Values estimated by a neural network for materials that may not exist (not simulated directly):

Compound; Space group; Theory; Result
YHf2WGe5; C2221; ML-DFT (r2SCAN); enthalpy of formation -0.52 eV atom⁻¹
amorphous Si88Y8Sc4 oxynitride with 38% N; -; an ML model of a learned potential; mass density (ρ) 2.88 g/cm³
HfTe2–ML SnO interface; -; ML-r²SCAN+rVV10; work of adhesion W_adh for rigid separation 0.20 J/m^2
orthorhombic LiTlPbO4; Imma, no. 74; ML-DFT (r2SCAN); average electron effective mass 0.29 m0